Approximate values from a learned model.

[ML-r²SCAN+rVV10] ZrSi2(010) (Cmcm) on a RuP2(101) (Pnnm) substrate (remark: this method failed a lab check): work of separation = 3.43 J/m²
[ML-r²SCAN+rVV10] Li4CaSi2Te6 [C2, No. 5]: mean electron effective mass = 0.60 m_e
[ML-r²SCAN+rVV10] Ti2Se(100) (Pnnm) on a WC(10-10) (P-6m2) substrate (remark: this method failed a lab check): work of separation = 4.19 J/m²
[ML-r²SCAN] CsLu2In3Cu3AsSe8 [P3m1]: mean lattice thermal conductivity with one isotope of each element at 300 K by the Boltzmann equation in r2SCAN = 1.76 W/(m K)
[ML-r²SCAN] CdS(10-10) contacted by LaPd5: interface energy = -0.35 J/m²
[ML-r²SCAN] Be4Cr4Ge3N6 [R-3m]: phonon-limited resistivity at 300 K = 48 μΩ cm
[ML-r²SCAN] amorphous SiO2/HfO2 gate stack with 50% Nd–50% In oxide dipole layer (remark: a learned potential made the glass; this method failed a lab check; the HfO2 is largely crystalline): threshold shift = -0.383 V
[ML-r²SCAN] MnHf6N4 (manganese hafnium nitride) [R-3m, No. 166]: formation energy = -1.41 eV/atom